# ML estimates for possibly hypothetical materials (not simulated directly)

Calculations on CdxMg1−xS (x = 0.3125)/InxGa1−xAs (x = 0.25), (001) orientation, at the in-plane lattice constant of GaAs with ML-HSE06+SOC (remark: this method failed a lab check) yield a conduction band offset (In0.25Ga0.75As relative to Cd0.3125Mg0.6875S) of -0.38 eV.

Calculations on HgxCd1−xTe (x = 0.625)/Hg0.375Cd0.625S0.3125Te0.6875, (110) orientation, at the in-plane lattice constant of CdTe with ML-HSE06+SOC (remark: this method failed a lab check) yield a conduction band offset (Hg0.375Cd0.625S0.3125Te0.6875 relative to Hg0.625Cd0.375Te) of -0.07 eV.

Calculations on ZnS0.1875Se0.75Te0.0625/InxGa1−xAs (x = 0.0625), (110) orientation, at the in-plane lattice constant of GaAs with ML-HSE06+SOC (remark: this method failed a lab check) yield a conduction band offset (In0.0625Ga0.9375As relative to ZnS0.1875Se0.75Te0.0625) of -0.11 eV.

Calculations on In0.5625Ga0.4375As/CdS0.8125Te0.1875 on GaP0.25Sb0.75(110) with ML-HSE06+SOC (remark: this method failed a lab check) yield a conduction band offset (CdS0.8125Te0.1875 relative to In0.5625Ga0.4375As) of 0.23 eV.

Calculations on AlxGa1−xAs (x = 0.4375)/ZnSe1−xTex (x = 0.1875), (001) orientation, at the in-plane lattice constant of GaAs with ML-HSE06+SOC (remark: this method failed a lab check) yield a conduction band offset (ZnSe0.8125Te0.1875 relative to Al0.4375Ga0.5625As) of -0.29 eV.

With ML-HSE06+SOC, we obtain for AlAs0.3125P0.6875/GaAs on AlP(110) (remark: this method failed a lab check) a conduction band offset (GaAs relative to AlAs0.3125P0.6875) of 0.39 eV.

Calculations on GaAs1−xSbx (x = 0.4375)/InxGa1−xP (x = 0.375), (001) orientation, at the in-plane lattice constant of GaAs with ML-HSE06+SOC (remark: this method failed a lab check) yield a conduction band offset (In0.375Ga0.625P relative to GaAs0.5625Sb0.4375) of 0.08 eV.

Calculations on In0.125Al0.875As/Zn0.1875Cd0.8125Se on Cd0.125Mg0.875Se(001) with ML-HSE06+SOC (remark: this method failed a lab check) yield a conduction band offset (Zn0.1875Cd0.8125Se relative to In0.125Al0.875As) of -0.79 eV.

With ML-HSE06+SOC, we obtain for In0.6875Al0.25Ga0.0625P/Al0.0625Ga0.9375P on GaSb(001) (remark: this method failed a lab check) a conduction band offset (Al0.0625Ga0.9375P relative to In0.6875Al0.25Ga0.0625P) of -0.35 eV.

Calculations on In0.6875Ga0.3125As/InAs0.4375P0.5625 on InAs(110) with ML-HSE06+SOC (remark: this method failed a lab check) yield a conduction band offset (InAs0.4375P0.5625 relative to In0.6875Ga0.3125As) of 0.25 eV.

Calculations on Hg0.6875Cd0.3125S/In0.875Al0.125As0.1875P0.8125 on InP(110) with ML-HSE06+SOC (remark: this method failed a lab check) yield a conduction band offset (In0.875Al0.125As0.1875P0.8125 relative to Hg0.6875Cd0.3125S) of 0.88 eV.

With ML-HSE06+SOC, we obtain for HgxZn1−xSe (x = 0.5)/InxAl1−xP (x = 0.3125), (001) orientation, at the in-plane lattice constant of GaAs (remark: this method failed a lab check) a conduction band offset (In0.3125Al0.6875P relative to Hg0.5Zn0.5Se) of 0.94 eV.